Ca$_{9}$Sc$_{4}$N [I4/m] | ML-DFT (r2SCAN) | plasma energy 1.71 eV
CuZn(110) on YAlO3(100) (orthorhombic perovskite structure) | ML-r2SCAN+rVV10 with HSE06 band edges | φ$_{Bn}$ 3.28 eV